ML estimates:

Q: What does ML-r2SCAN+rVV10 give for monoclinic Nb5TlSi4O13F3 (#12)?
A: The bulk modulus is 68 GPa.